Learned estimates of DFT results for real and hypothetical materials (not simulated directly):

formula  functional  remark  valence band lineup (first layer measured from the second layer) [eV]
GaAs0.125Sb0.875/GaSb heterojunction grown on InP(110)  ML-HSE06 + SOC  this method failed a lab check  -0.10
In0.4375Ga0.5625As0.8125P0.1875/In0.5625Ga0.4375As heterojunction grown on InP(110)  ML-HSE06 + SOC  this method failed a lab check  -0.04